At the ML-r²SCAN+rVV10 level, cubic Cs2PdZrBr6 (Fm-3m) shows a m_e* of 1.67 m0.
According to an ML model of a dielectric-dependent hybrid with spin–orbit coupling, Y0.5Bi0.5InO3/AgNbO3 on a (001) PbTiO3 substrate (remark: this method failed a lab check) has a barrier height for holes going from Y0.5Bi0.5InO3 to AgNbO3 of 0.10 eV.